Output of a DFT surrogate for materials that may not exist.

## YIn3 on ZnTe(110)
ML-r²SCAN results
energy per unit interface area: 0.1 J m-2

## In$_{0.125}$Ga$_{0.875}$As$_{0.625}$Sb$_{0.375}$/In$_{0.5625}$Al$_{0.4375}$As$_{0.75}$Sb$_{0.25}$ heterostructure, (110) orientation, at the in-plane lattice constant of GaAs
ML-HSE06+SOC results
remark: this method failed a lab check
barrier height for electrons going from In$_{0.125}$Ga$_{0.875}$As$_{0.625}$Sb$_{0.375}$ to In$_{0.5625}$Al$_{0.4375}$As$_{0.75}$Sb$_{0.25}$: -0.1 eV

## Pt$_{3}$Ga/diamond(110) metal-semiconductor junction
ML-r²SCAN with HSE06 band edges results
remark: this method failed a lab check
electron Schottky barrier: 4.2 eV

## lithium niobium tungsten boride (Li$_{3}$Nb$_{3}$W$_{4}$B$_{20}$) in #44
ML-r²SCAN, quasi-harmonic to first order results
α$_{V}$/3 at 300 K (r2SCAN): 6 ×10⁻⁶ K⁻¹

## monolayer antimonene on Ag(111)
ML-r²SCAN+rVV10 with HSE06 band edges results
remark: this method failed a lab check
electron Schottky barrier: 0.6 eV

## InCu$_{2}$GeSe$_{4}$ in #82
ML-r²SCAN+rVV10 results
plasma energy: 2.1 eV

## F$\bar{4}$3m AlP(110) with a P2$_{1}$3 CoSi(100) overlayer
ML-r²SCAN+rVV10 results
remark: this method failed a lab check
W$_{sep}$: 1.6 J m-2

## amorphous Hf78Co22 oxynitride with 50% N
ML-r²SCAN with HSE06's shift results
remark: a learned potential made the glass; this method failed a lab check
estimated Tauc-plot optical bandgap: 3.1 eV